Properties predicted by machine learning for materials that may not exist.

Compound & Space group & Functional & Cohesive energy E_c including the spin-orbit interaction [eV per atom] \\
\hline
Tl2ScInI6 & R3 & ML-r2SCAN+rVV10 & 2.61 \\